- monoclinic Ru4DyCeO11 (C2/c), Ce vacancy diffusion, ion charge: 3, path: the easiest: ML-r2SCAN on a learned potential's paths migration barrier Em 3.15 eV
- tetragonal Al2Pt9Rh (P4/mmm), Al vacancy diffusion, path: the easiest: ML-r2SCAN on a learned potential's paths migration barrier Em 2.14 eV
- Na3TaO4 (C2/c), Na migration by the vacancy mechanism, charge: 1, path: the easiest: ML-r2SCAN on a learned potential's paths migration barrier Em 0.43 eV
- rhombohedral RhAuSe2 (R-3m), Au vacancy diffusion, ion charge: 2, path: the easiest: ML-HSE06 on a learned potential's paths migration barrier Em 0.93 eV